- CuTc12Ge3 (Pmmm): ML-DFT-r2SCAN transport spin polarisation 2 %
- BaAg2C2O6 (P-3): ML-r²SCAN+rVV10 shifted to the HSE06 gap ordinary refractive index at 589 nm 1.8
- Ga2Co2Lu (P4/nmm): ML-DFT-r2SCAN R at λ = 550 nm 57 %
- Pt3Pd6Ag4Sr2 (Imma): ML-DFT-r2SCAN electronic density of states at the Fermi level N(EF) 0.56 per eV per atom
- AlBa11BSb12 (Pbcm): ML-r²SCAN+rVV10 shifted to the HSE06 gap E_onset (direct absorption, α = 1/μm) 1.1 eV
- YRb2IO6 (R-3m): ML-DFT-r2SCAN ε_ionic 7
- Ag4Zr3Ca (P4/nmm): ML-DFT-r2SCAN Debye temperature ΘD based on the mean phonon frequency ⟨ω⟩ 233 K
- SnZnNa2S4 (I-4), Zn-on-Na antisite (Zn_Na): ML-DFT-HSE06 (remark: further charges may be stable) transition level ε(+1/0) measured down from the CBM 0.6 eV